Machine-learning estimates for possibly hypothetical materials.

compound; symmetry; case; method; remark; result
a-Pb₃Te₄S₃; -; -; ML-r2SCAN+rVV10; a learned potential made the glass; Young's modulus 21 GPa
Ta₂RuO₆; P2₁; -; ML-GW (G0W0@HSE06); -; predicted band gap 2.2 eV
amorphous Si79Bi11Mo10 oxide; -; -; ML-r2SCAN+rVV10; a learned potential made the glass; formation energy -2.8 eV/atom
NaAlO₂; Cm; -; ML-HSE; -; predicted band gap 5.0 eV
CoSnO2; R-3m; (10-11) surface; ML-r2SCAN+U; -; work function 4.5 eV
BiScO3/PbTiO3 on BiAl0.5Lu0.5O3(001); -; -; an ML model of a dielectric-dependent hybrid with spin–orbit coupling; this method failed a lab check; electron barrier from the first layer into the second -0.9 eV
ZnScO; R-3m; -; ML-r²SCAN; -; predicted band gap 0.0 eV
NiS (02-21) (R3m) deposited on RuSb₂ (101) (Pnnm); -; -; ML-r2SCAN+rVV10 with HSE06 band edges; this method failed a lab check; electron barrier 0.3 eV